| Formula | Space group | Functional | Result |
|---|---|---|---|
| K3CsBe2F8 | R-3c | ML-r²SCAN + SOC | spin splitting ΔCB 0 meV |
| MgCuSiO4 | Pnma | ML-DD-r²SCANH | DD-r²SCANH Eg(min. direct) − Eg(fundamental) 0.03 eV |
| CaFe2Ga3 | Cmcm, No. 63 | ML-r2SCAN meta-GGA | crystallographic density Dx 5.9 g/cc |
| Pd4Cd | R-3m | ML-r2SCAN meta-GGA | resistivity × MFP along the best axis 8 ×10⁻¹⁶ Ω m² |
| PtAs2S6 | C2 | ML-r²SCAN+rVV10 and r²SCAN | hydrostatic piezoelectric strain coefficient (magnitude) 2.2 pC/N |
| BrH10NO4SZr7 | P-1, No. 2 | ML-r²SCAN + SOC | spin-orbit-induced spin splitting in the valence band 0.0 meV |
| Ca3S4Sn | P4/mmm, No. 123 | ML-HSE06 hybrid DFT | linear birefringence 0.67 |
| Ag2Ge2Nb | C2/m, No. 12 | ML-r2SCAN meta-GGA | interband contribution to ε2 at 2 eV 23 |
| AuCaMgSn2 | I-4m2, No. 119 | ML-r2SCAN meta-GGA | maximum Drude plasma frequency 4.6 eV |
| CuNi2O3 | Ama2, No. 40 | ML-r²SCAN+U | highest magnetic moment on any atom 1.7 μB |
| Ag2ScSeSr3Y2 | R3m, No. 160 | ML-r2SCAN meta-GGA | absorption cross section per particle volume (C_abs/V) for a small sphere immersed in water, 700 to 1350 nm 9 μm²/μm³ |
| Ga3MgPd4Sr2 | P-4m2, No. 115 | ML-r²SCAN+rVV10 | interband contribution to ε2 at 1 eV 32 |
| Fd-3m LaPt2(111) on F-43m GaAs(111)B, fit 2 | - | ML-r²SCAN+rVV10 | interface dipole potential step ΔV -1.5 eV |
| NpSc3Ga6Si2Rh8 | Pm | ML-r2SCAN meta-GGA | resistivity × MFP, worst axis 75 ×10⁻¹⁶ Ω m² |
| Mg3ScZn | P2_1/m, No. 11 | ML-r2SCAN meta-GGA | elastic modulus c66 38 GPa |
| TlYGa2O5 | P1 | ML-r²SCAN+U | vib. free energy (1000 K) -278 meV per atom |